Output of a DFT surrogate (not first-principles results).

[ML-r²SCAN+U and HSE06] Zn3SiO4F2 [Pnma]: high-frequency dielectric constant = 2.8